# Approximate values from a learned model for possibly hypothetical materials (not calculations)

[ML-r2SCAN+rVV10] film of cubic TmMg(110) on hexagonal Hf(10-10): Φ(film) − Φ(substrate) = -0.16 eV
[ML-r2SCAN+rVV10] R-3m Sb(0001) on Fm-3m HfC(100): Φ(film) − Φ(substrate) = 0.05 eV
[ML-r2SCAN+rVV10] film of tetragonal NbP(103) on fcc Cu(100): Φ(film) − Φ(substrate) = 0.37 eV
[ML-r2SCAN+rVV10] film of cubic CoSi2(110) on orthorhombic Ti9Se2(010): Φ(film) − Φ(substrate) = 0.99 eV
[ML-r2SCAN+rVV10] film of tetragonal Ti2N(110) on fcc Cu(100), fit 4: Φ(film) − Φ(substrate) = -1.05 eV
[ML-r2SCAN+rVV10] film of tetragonal HfH2(101) on β-WP2(111), fit 3: Φ(film) − Φ(substrate) = -0.89 eV
[ML-r2SCAN+rVV10] I41/amd Sn(110) on P4/nmm ZrSiSe(001): Φ(film) − Φ(substrate) = -0.38 eV
[ML-r2SCAN+rVV10] film of cubic ScAl3(110) on cubic LaMg(100): Φ(film) − Φ(substrate) = 1.50 eV
[ML-r2SCAN+rVV10] film of cubic Laves phase YNi2(110) on fcc Cu(111), fit 4: Φ(film) − Φ(substrate) = -0.92 eV
[ML-r2SCAN+rVV10] film of orthorhombic NiGe(001) on orthorhombic YGe3(010): Φ(film) − Φ(substrate) = 0.65 eV
[ML-r2SCAN+rVV10] film of cubic LaH2(111) on L10 MnPt(110): Φ(film) − Φ(substrate) = -1.96 eV
[ML-r2SCAN+rVV10] film of B2 PrMg(111) on cubic ScPt3(100), fit 2: Φ(film) − Φ(substrate) = -2.59 eV
[ML-r2SCAN+rVV10] film of tetragonal Ta3B2(110) on antiperovskite Ti3AlC(100): Φ(film) − Φ(substrate) = 0.60 eV
[ML-r2SCAN+rVV10] P21/c MoO2(010) on P4/nmm HfSiS(001): Φ(film) − Φ(substrate) = 1.21 eV
[ML-r2SCAN+rVV10] film of orthorhombic V2B3(010) on orthorhombic NiSi(111): Φ(film) − Φ(substrate) = -0.49 eV
[ML-r2SCAN+rVV10] Pm-3m TmAu(111) on P213 RhSi(100): Φ(film) − Φ(substrate) = -1.49 eV
[ML-r2SCAN+rVV10] film of tetragonal Sn(100) on monoclinic Ni3Sn4(20-1): Φ(film) − Φ(substrate) = -0.30 eV
[ML-r2SCAN+rVV10] film of hexagonal Mo2GaC(0001) on cubic Laves phase YPt2(110): Φ(film) − Φ(substrate) = 0.29 eV
[ML-r2SCAN+rVV10] film of bcc Ra(110) on cubic HfC(100), fit 2: Φ(film) − Φ(substrate) = -1.77 eV
[ML-r2SCAN+rVV10] film of α-Al(111) on cubic HfRu(111), fit 3: Φ(film) − Φ(substrate) = -0.08 eV
[ML-r2SCAN+rVV10] film of cubic NbN(100) on trigonal Zr5Te6(11-20): Φ(film) − Φ(substrate) = -0.82 eV
[ML-r2SCAN+rVV10] P63/mmc TiSe(10-10) on I41/amd YSi2(001): Φ(film) − Φ(substrate) = -0.56 eV
[ML-r2SCAN+rVV10] film of tetragonal Sn(100) on perovskite Ti3AlN(110): Φ(film) − Φ(substrate) = 0.63 eV
[ML-r2SCAN+rVV10] film of rutile IrO2(110) on cubic PdCu3(100): Φ(film) − Φ(substrate) = 1.30 eV